Every entry in this file is a machine-learned estimate of what the listed functional would return, not a calculated or measured result. Some random noise has been added.

Going by ML-predicted r2SCAN, the dopant segregation energy for the Zr5Ge3/Si(001) heterointerface hosting Au at an interstitial site (remark: an idealized interface) should be -4.7 eV.
The bulk-to-interface transfer energy (dopant energy at the best interface site minus that in the semiconductor) obtained with ML-predicted r2SCAN for V3Ge (relaxed from COD 1538974) on SiGe(110) with one C atom in place of a host Si atom at the interface (remark: an idealized interface) is about -1.05 eV.
Note on the Au_i defect paired with the Sr-on-Y substitution at nearest-neighbour distance in Y2O3 (Ia-3): pair stabilization energy (energy saved by combining two neutral defects into a neutral complex) with ML-predicted HSE06 is 1.9 eV.
At the ML-predicted r2SCAN+rVV10 level, the relaxed work of separation (impurity left on the energetically preferred surface) for fluorite-type CeO2(111) covered first with Cl impurities at 1.0e15 cm⁻² and then with Sn(100) (remark: this method failed a lab check: a work of adhesion's change between two substrates) is 0.43 J/m².
Within ML-predicted r2SCAN, the best-site segregation energy (interface minus semiconductor interior) for a single Zn interstitial at the buried interface of ZrGe2-covered Si(001) (remark: an idealized interface) comes to -1.6 eV.
ML-predicted HSE06 binding energy (drop in energy from two distant neutral defects to one neutral pair) for a defect pair in SiGe, ordered as zinc blende (the real alloy is random) with one W atom in place of a host Ge atom next to F substituting for Ge: about 1.11 eV.
Question: For the Bi(0001)/Ti2N(101) (anti-rutile structure) boundary decorated with 2.6 atoms of H per square nanometre (remark: this method has passed no lab check, and failed one on pairs that react), what is the work of separation in ML-predicted r2SCAN+rVV10? Answer: 1.52 J/m².
The value we adopt for the ML-predicted r2SCAN interfacial dopant segregation energy of a substitutional Ga atom at the boundary between Si(001) and a film of Ni3Sn4 (remark: an idealized interface) is about -1.07 eV.
Next is one Sb atom in place of a host Ge atom at the boundary between Ge(110) and a film of V3Si (remark: an idealized interface), where ML-predicted r2SCAN puts the interfacial segregation energy (energy at the preferred interface site, taking the semiconductor interior as zero) at -1.1 eV.
What does ML-predicted r2SCAN give for the minimum segregation energy (interface minus semiconductor interior, at the most favourable site) of Te at a site normally held by Si sitting between the Ni3Si film and the SiGe(001) surface (remark: an idealized interface)? -2.18 eV.
Note that the ML-predicted r2SCAN segregation energy (dopant energy at the best interface site minus that inside the semiconductor) for an interstitial Cr atom at the boundary between Si(110) and a film of PdSi (remark: an idealized interface) is -1.23 eV.
Here the segregation energy (minimum dopant energy over interface sites minus its energy within the semiconductor) for Ge substituting for Si at the Si(110) face beneath a layer of Gd3Si5 (AlB2 type with ordered vacancies) (remark: an idealized interface) is given by ML-predicted r2SCAN as 0.0 eV.
In this work, the impurity-modified work of separation for the RuAl(110)-on-YAlO3(100) (orthorhombic perovskite structure) interface carrying 6.6 Cr atoms per square nanometre (remark: not checked against measurements) at the ML-predicted r2SCAN level is about 1.4 J/m².
Using ML-predicted HSE06, we find that the pair binding energy (energy of the isolated neutral defects minus that of the neutral pair) for a pair of adjacent defects in Si comprising Hf on the Si sublattice and a single Zn atom replacing Si is 1.3 eV.
The ML-predicted r2SCAN prediction for the interfacial work of separation (both surfaces relaxed, impurity retained by the one that binds it more strongly) of RuAl(110) deposited over C impurities at 3.9e14 cm⁻² on α-MoB-type MoB(112) (remark: not checked against measurements) is about 3.57 J/m².
For the Pt(111)-on-β-YF3-type YF3(010) interface carrying 9.9 atoms of Ti per square nanometre (remark: not checked against measurements), ML-predicted r2SCAN gives the impurity-modified work of separation as about 0.9 J/m2.
For reference, the ML-predicted HSE06 sequential binding energy (energy with which the preformed neutral cluster holds one further neutral interstitial) for the W_i defect added to a vacancy decorated with one Se on adjacent substitutional sites in silicon is 2.86 eV.
